triclinic AgZn2Zr3BSe16 [P-1, no. 2]
functional: ML-r2SCAN+rVV10
remark: without LO-TO splitting
highest-frequency Γ mode without LO–TO splitting: 672 cm⁻¹

rhombohedral Cs2MgPo3Bi4S6 [R3m, no. 160]
functional: ML-r2SCAN+rVV10
bulk modulus B0: 32.1 GPa

cubic GaGe3As4 [P4_332, no. 212], temperature: 300
functional: ML-r2SCAN+rVV10
isotope-pure κph at T = 300 K, averaged over directions (BTE, r2SCAN): 11.3 W m⁻¹ K⁻¹

hexagonal CdTe [P6_3mc, no. 186], In_Cd, under the most favorable growth conditions for the defect
functional: ML-r2SCAN+rVV10 with HSE06 band edges
remark: further charges may be stable
midgap formation energy: 0.00 eV

La3As2O7Br [P42/mnm]
functional: ML-hybrid DFT (HSE06)
estimated band gap Eg: 4.24 eV

tetragonal Sn5As4P [I4/mmm, no. 139], P_Sn–Sn_P double antisite, charge: 0
functional: ML-DFT (r2SCAN)
formation energy of a pair of neighbouring anti-site defects: 0.72 eV

(11-1) monoclinic Sc4BiTeSe2 surface [P2/m, no. 10]
functional: ML-DFT (r2SCAN)
vacuum work function: 3.30 eV

orthorhombic NiSmC2 [Amm2, no. 38]
functional: ML-DFT (r2SCAN)
bulk resistivity at room temperature: 68 micro-ohm cm